Rough figures, taken from calculations and perturbed at random

monoclinic HfO2, substitutional Nb on the Hf site and substitutional Sc on the Hf site side by side by approximate HSE06 => binding energy (positive if they attract) (Nb_Hf(-1) + Sc_Hf(-1) → Nb_Hf–Sc_Hf(-2)) 0.15 eV